Machine-learning estimates, not calculations

Fm-3m Fe3Si(111) on P-3m1 Co2AlSi2(01-11) by estimated r2SCAN+rVV10 → ideal work of separation 3.9 J/m2